# Learned estimates of DFT results for real and hypothetical materials (not simulated directly)

Calculations on R-3m RbHoSe2(0001) on P42/mnm SnO2(110) with ML-r²SCAN+rVV10 with HSE06 band edges (remark: 4f levels left out) yield an E<sub>v</sub>(RbHoSe<sub>2</sub>) - E<sub>v</sub>(SnO<sub>2</sub>) of 3.27 eV.
With ML-r²SCAN, quasi-harmonic to first order, we obtain for monoclinic Hf<sub>3</sub>Nb<sub>3</sub>Ni<sub>4</sub>As<sub>7</sub> (#6) an average linear CTE at 300 K (r2SCAN) of 9.3 ppm/°C.
Calculations on monoclinic ZrTiS<sub>4</sub> (#12) with ML-HSE06 yield an electronic dielectric constant of 9.5.
Calculations on Cd on Ga's site in GaP (F-43m) with ML-HSE06 (remark: further charges may be stable) yield a (0/−1) charge transition level above the VBM of 0.06 eV.
Calculations on amorphous Si62Ta33Ti5 oxide with ML-r2SCAN (remark: a learned potential made the glass) yield a predicted bandgap energy with band tails included of 3.91 eV.
With ML-r2SCAN, we obtain for a-W<sub>0.25</sub>Nb<sub>0.07</sub>B<sub>0.68</sub> (remark: a learned potential made the glass) a density ρ of 10.33 g/cm³.
Calculations on ScAl<sub>3</sub>(111) [Pm-3m] on top of BP(100) [F-43m] with ML-r²SCAN+rVV10 (remark: this method failed a lab check) yield an interfacial work of separation of 2.63 J m⁻².
With ML-r²SCAN+rVV10, we obtain for orthorhombic PtRhTe<sub>6</sub> (#26) an elastic shear modulus of 26.2 GPa.
Calculations on the (001) facet of tetragonal Mg<sub>2</sub>PdSn<sub>2</sub> (#141) with ML-r2SCAN yield a vacuum work function of 4.19 eV.
With ML-r2SCAN, we obtain for alpha-ThNi<sub>2</sub>P<sub>2</sub> a predicted energy band gap of 0.00 eV.
Calculations on W substituting for Sb in orthorhombic Ag<sub>3</sub>SbSe<sub>4</sub> (#31) with ML-r²SCAN+rVV10 with HSE06 band edges (remark: further charges may be stable) yield a (+1/0) charge transition level above the VBM of 0.70 eV.
Calculations on Cu₂HgS₃SeSn (Cm) with ML-r²SCAN+rVV10 (remark: without LO-TO splitting) yield an ω<sub>max</sub>(Γ) of 333 cm⁻¹.
With ML-HSE06 on a learned potential's paths, we obtain for Ag migration by the interstitial mechanism in BaTbAgS3 (Cmcm) (charge: 1, path: the easiest) a diffusion energy barrier of 0.48 eV.
Calculations on InGaSb (12.5% In)/CdSeTe (31.25% Te), (001) orientation, at the in-plane lattice constant of In<sub>0.1875</sub>Ga<sub>0.8125</sub>Sb with ML-HSE06 + SOC (remark: this method failed a lab check) yield an E<sub>c</sub>(CdSe<sub>0.6875</sub>Te<sub>0.3125</sub>) - E<sub>c</sub>(In<sub>0.125</sub>Ga<sub>0.875</sub>Sb) of -0.30 eV.
Calculations on Pr<sub>2</sub>O<sub>3</sub>(0001) [P-3m1] on a GeO<sub>2</sub>(100) [P4<sub>2</sub>/mnm] substrate with ML-r²SCAN+rVV10 with HSE06 band edges (remark: 4f levels left out) yield an E<sub>v</sub>(Pr<sub>2</sub>O<sub>3</sub>) - E<sub>v</sub>(GeO<sub>2</sub>) of 1.11 eV.
Calculations on monoclinic Mo<sub>10</sub>C<sub>7</sub> (#12) with ML-r²SCAN, quasi-harmonic to first order yield an average linear CTE at 300 K (r2SCAN) of 5.7 ppm/°C.